Estimates, from a fitted model

For each compound: ML-estimated band-gap energy [eV]; ML-estimated formation enthalpy [eV/atom]; ML-estimated atomic volume [Å³]; ML-estimated Debye temperature [K]
CuAl0.3Ga0.7Te2: 1.46 -0.39 27 227
SmTb2N3: 1.33 -1.82 15.3 450
Cu7GeS5I: 1.74 -0.33 18.2 267
CaBiBSe4: 1.55 -0.77 25 178
Be3NdSb3: 0.19 -0.39 21 304
NaTa3Se2F12: 3.11 -2.94 16.8 206
Rb1.6Cs0.4SnCl6: 4.45 -1.76 30 143
Cr0.1741Fe2.7279Cu0.092O4: 1.70 -1.70 10.3 536
CuRb4Sb2F12: 2.51 -2.59 17.7 212
GaN0.86As0.14: 2.25 -0.59 12.7 559
CaSb2S4: 1.68 -0.86 25 226
Pnma CeErSe3: 1.12 -2.14 26 228
Ta2MgBa3S9 (P-3m1, no. 164): 1.67 -1.78 24 264
Ba7B3O0.4S8.6F5: 3.33 -2.54 23 229
MgBr2O6: 5.49 -0.62 14.6 279
GaTlS1.6O0.4: 2.64 -0.87 23 188
Ag9Cd2Nd3Te9S2: 0.98 -0.68 27 162
AgAl3Sb2Se2: 1.52 -0.50 26 245
Cd0.86Sr0.14O: 2.63 -1.57 13.7 336
Zn6GeO8: 3.38 -1.83 11.4 446
P2/c InH(WO4)2: 3.85 -2.03 11.5 337
Sb2Te2.45Se0.55: 0.32 -0.16 31 171
Cmcm BCuS3Sr: 2.74 -1.15 19.3 303
CaS0.98Se0.02: 4.48 -2.48 23 437